Surrogate-model predictions

{"formula": "CsCl-type PrMg(110) with a CuAu-I-type platinum manganese (101) overlayer", "xc": "ML-predicted r²SCAN+rVV10", "work of separation [J/m²]": 2.74}
{"formula": "P63/mmc Ti(0001) on Fm-3m Pb(111)", "xc": "ML-predicted r²SCAN+rVV10", "work of separation [J/m²]": 2.46}
{"formula": "quartz-type aluminum arsenate (0001) with a rhombohedral gallium oxide (0001) overlayer", "xc": "ML-predicted r²SCAN+rVV10", "work of separation [J/m²]": 1.85}
{"formula": "cubic hafnium carbide (100) with an orthorhombic ZrPtGe(001) overlayer", "xc": "ML-predicted r²SCAN+rVV10", "work of separation [J/m²]": 2.41}
{"formula": "Fm-3m ThO2(111) on C2/m Y2Si2O7(110)", "xc": "ML-predicted r²SCAN+rVV10", "work of separation [J/m²]": 1.39}
{"formula": "Fm-3m ErAs(100) on I4/m Nb5Te4(110)", "xc": "ML-predicted r²SCAN+rVV10", "work of separation [J/m²]": 0.7}
{"formula": "Ni(001) on B-ended TaB2(0001) (aluminium diboride structure)", "xc": "ML-predicted r²SCAN+rVV10", "remark": "this method has passed no lab check, and failed one on pairs that react", "work of separation [J/m²]": 4.69}
{"formula": "cubic zirconia(110) with a cubic lead selenide (110) overlayer", "xc": "ML-predicted r²SCAN+rVV10", "work of separation [J/m²]": 0.78}
{"formula": "cubic zinc aluminate (100) with a Pu2C3-type yttrium sesquicarbide (100) overlayer", "xc": "ML-predicted r²SCAN+rVV10", "remark": "this method failed a lab check: work of separation", "work of separation [J/m²]": 2.82}
{"formula": "P6/mmm ZrB2(11-20) on Pm-3m HfIr3(100)", "xc": "ML-predicted r²SCAN+rVV10", "work of separation [J/m²]": 5.63}
{"formula": "Fm-3m LuS(100) on Cm AlGa3N4(010) [wurtzite (11-20)]", "xc": "ML-predicted r²SCAN+rVV10", "remark": "this method failed a lab check: work of separation", "work of separation [J/m²]": 2.25}
{"formula": "hexagonal cadmium sulfide (10-10) with an orthorhombic V3B4(110) overlayer", "xc": "ML-predicted r²SCAN+rVV10", "remark": "this method failed a lab check: work of separation", "work of separation [J/m²]": 1.41}
{"formula": "Fm-3m K2S(110) on Pnma LaYO3(100)", "xc": "ML-predicted r²SCAN+rVV10", "work of separation [J/m²]": 0.68}
{"formula": "Cmcm Gd3NbO7(111) on R-3m BaGeF6(11-20)", "xc": "ML-predicted r²SCAN+rVV10", "work of separation [J/m²]": 1.63}
{"formula": "orthorhombic SrSn(010) with an orthorhombic Hf3AlN(010) overlayer", "xc": "ML-predicted r²SCAN+rVV10", "work of separation [J/m²]": 1.8}
{"formula": "cubic rubidium hexachloroplatinate (111) with a rhombohedral PtTe(0001) overlayer", "xc": "ML-predicted r²SCAN+rVV10", "remark": "this method failed a lab check: work of separation", "work of separation [J/m²]": 0.3}
{"formula": "P42/mnm RuO2(101) on Pnma Cs2S(101)", "xc": "ML-predicted r²SCAN+rVV10", "remark": "this method failed a lab check: work of separation", "work of separation [J/m²]": 0.58}
{"formula": "Rh(001) on Ta3N5(011) (pseudobrookite structure)", "xc": "ML-predicted r²SCAN+rVV10", "remark": "this method failed its lab check", "work of separation [J/m²]": 2.57}
{"formula": "Pnma PdSi(011) on P-6m2 TaN(11-20)", "xc": "ML-predicted r²SCAN+rVV10", "work of separation [J/m²]": 2.93}
{"formula": "monoclinic hafnium oxide (10-1) with a cubic LaNi2(100) overlayer", "xc": "ML-predicted r²SCAN+rVV10", "remark": "this method failed a lab check: work of separation", "work of separation [J/m²]": 1.86}
{"formula": "orthorhombic Ag5SbS4(110) with a hexagonal Y5Ge3(0001) overlayer", "xc": "ML-predicted r²SCAN+rVV10", "remark": "this method failed a lab check: work of separation", "work of separation [J/m²]": 2.49}
{"formula": "Pm-3m CoAl(100) on Fd-3m Fe3O4(100)", "xc": "ML-predicted r²SCAN+rVV10", "work of separation [J/m²]": 3.56}
{"formula": "pyrite copper disulfide (110) with an antifluorite diiridium phosphide (110) overlayer", "xc": "ML-predicted r²SCAN+rVV10", "work of separation [J/m²]": 2.35}
{"formula": "rhombohedral thallium bismuth sulfide (01-12) with a cubic niobium nitride (100) overlayer", "xc": "ML-predicted r²SCAN+rVV10", "remark": "this method failed a lab check: work of separation", "work of separation [J/m²]": 0.89}
{"formula": "Im-3m Nb(110) on I4/mmm Hf3Te2(001)", "xc": "ML-predicted r²SCAN+rVV10", "work of separation [J/m²]": 1.76}
{"formula": "titanium dioxide (100) (P4_2/mnm) with a rhombohedral boron(11-20) overlayer", "xc": "ML-predicted r²SCAN+rVV10", "work of separation [J/m²]": 1.48}
{"formula": "orthorhombic Pt2Ge3(100) with a CsCl-type HoRh(110) overlayer", "xc": "ML-predicted r²SCAN+rVV10", "work of separation [J/m²]": 3.03}
{"formula": "P21/c MoO2(10-1) on Pnma PdSi(011)", "xc": "ML-predicted r²SCAN+rVV10", "work of separation [J/m²]": 1.54}
{"formula": "orthorhombic copper germanide (001) with a hexagonal hafnium(10-10) overlayer", "xc": "ML-predicted r²SCAN+rVV10", "work of separation [J/m²]": 3.5}
{"formula": "face-centered cubic nickel(100) with a face-centered cubic palladium(100) overlayer", "xc": "ML-predicted r²SCAN+rVV10", "work of separation [J/m²]": 4.18}
{"formula": "hexagonal cadmium sulfide (10-10) with a tetragonal BaNb7O9(001) overlayer", "xc": "ML-predicted r²SCAN+rVV10", "remark": "this method failed a lab check: work of separation", "work of separation [J/m²]": 0.84}
{"formula": "tetragonal BaCu2O2(001) with a cubic niobium carbide (100) overlayer", "xc": "ML-predicted r²SCAN+rVV10", "remark": "this method failed a lab check: work of separation", "work of separation [J/m²]": 1.26}